| compound | symmetry | case | functional | remark | result |
|---|---|---|---|---|---|
| ZnInGaSe2S2 | C2 | - | ML-r2SCAN | - | estimated energy gap 2.0 eV |
| P4_2/mnm SnO2(101) with a R-3c AlF3(10-14) overlayer | - | - | ML-r2SCAN+rVV10 with HSE06 band edges | - | Ev(AlF3) - Ev(SnO2) -2.8 eV |
| La3LuO6 | P2_1/c | Lu–La antisite pair, charge: 0 | ML-r2SCAN | - | energy cost of swapping two nearby atoms 0.7 eV |
| Imma Ca3GeO(110) with a Pm-3m ZrIr3(100) overlayer | - | - | ML-r2SCAN+rVV10 with HSE06 band edges | this method failed a lab check | n-type Schottky barrier height 0.8 eV |
| amorphous Zr57Ge29Sb10Si4 oxide | - | - | ML-r2SCAN | a learned potential made the glass | DC dielectric constant 16 |
| P4/mmm K2PdCl4(001) with a Fm-3m K2PtCl6(100) overlayer | - | - | ML-r2SCAN+rVV10 with HSE06 band edges | - | Ev(K2PtCl6) - Ev(K2PdCl4) -0.7 eV |
| Al5In3GaTe18 | Cm | - | ML-r2SCAN | - | estimated energy gap 0.2 eV |
| Hf28Zr4Pd3Pt21 | C2/m | - | ML-r2SCAN | - | electrical resistivity at 300 K 80 μΩ-cm |
| Ir(001) bonded to M′-fergusonite-type YTaO4(−111) | - | - | ML-r2SCAN+rVV10 with HSE06 band edges | - | n-type Schottky barrier height 2.4 eV |
| Lu2W4O15 | P-1 | - | ML-r2SCAN+U | - | estimated energy gap 3.9 eV |
| B4SbP3 | I-42m | - | an ML model of an optimally tuned hybrid with spin-orbit coupling | - | estimated energy gap 1.5 eV |
| (102)-oriented TaW2Mo surface | Pmmm | - | ML-r2SCAN | - | E_surf 3.6 J/m² |
| AuAl2(111) contact to ML Bi2Te3 | - | - | ML-r2SCAN+rVV10 | - | unrelaxed W_sep 0.7 J/m² |
| Sr2CrOsO6 | P-3m1 | - | ML-r2SCAN+U and HSE06 | - | εs 22 |
| amorphous Si0.75Sc0.25O1.56N0.21 | - | - | ML-r2SCAN+rVV10 | a learned potential made the glass | Young's modulus E 90 GPa |
| Sc2Hf2O7 | C2/m | - | ML-r2SCAN+rVV10 | - | shear elastic modulus 39 GPa |
| (001)-oriented Ge2P2Te6 surface | P2_1/c | - | ML-r2SCAN+D4 | - | ionisation energy 5.2 eV |
| Mg2Al4SiO10 | Cc | (010) surface | ML-r2SCAN | - | E_surf 1.8 J/m² |
| SbAtBr2 | C2/m | - | ML-r2SCAN+rVV10 | - | ΔHf -0.5 eV atom⁻¹ |
| FeAs2TiO6 | P1 | - | ML-r2SCAN+U | - | estimated energy gap 1.9 eV |
| Sb4Te5Pb6Se12S18 | P-1 | - | ML-r2SCAN and r2SCAN+rVV10 | - | εs 32 |
| UB2O6 | C2/c | - | ML-r2SCAN+rVV10 | - | hole effective mass 4 m_e |
| a-SiO2/a-HfO2 heterostructure with a ternary oxide interlayer of 75 cation% P and 25 cation% Al | - | - | ML-r2SCAN | a learned potential made the glass; this method failed a lab check; the HfO2 is largely crystalline | threshold voltage shift ΔVth -0.28 V |
| MnGeTe2 | Pnma | germanium vacancy | ML-HSE06 | further charges may be stable | (−/0) acceptor level above the valence band 0.1 eV |